Estimated by a model fitted to DFT

formula; space group; case; method; remark; result
monoclinic HfO2; P21/c; Re-on-Hf substitution and Ti occupying one Hf site side by side; estimated HSE06; shallow levels aren't counted; ε(-2/-3) above the valence band maximum 5.28 eV
diamond cubic Si; Fd-3m; Ag at a site normally held by Si and the Pt_Si substitutional defect on neighbouring sites; ML-estimated HSE06; shallow levels aren't counted; transition level for +1/0 relative to the VBM 0.3 eV
HfZrO4; Pc; Ta at a site normally held by Hf paired with the Re_Zr substitutional defect at nearest-neighbour distance, an ordered alloy; surrogate HSE06; shallow levels aren't counted; -1/-2 level, VBM-referenced 4.81 eV
monoclinic ZrO2; -; chlorine on the oxygen site next to a Ni_i interstitial; estimated HSE06; shallow levels aren't counted; (0/-1) level measured from the valence band maximum 4.8 eV
2H-AlN; -; K on the Al sublattice and Ga occupying one Al site side by side; ML-HSE06; shallow levels aren't counted; ε(+2/+1) − E_V 0.28 eV
hexagonal La2O3; P-3m1; Ge_La substitutional defect immediately neighbouring N occupying one O site; estimated HSE06; shallow levels aren't counted; E(+4/+3) − E_VBM 1.74 eV
bixbyite Sc2O3; -; Ga on Sc's site next to interstitial Cu; estimated HSE06; shallow levels aren't counted; transition level above valence band (+3/+2) 0.55 eV
β-Si3N4; -; one P atom in place of a host Si atom as a nearest neighbour of Lu on the Si sublattice; ML-HSE06; shallow levels aren't counted; -2/-4 charge-state transition energy above the VBM 5.46 eV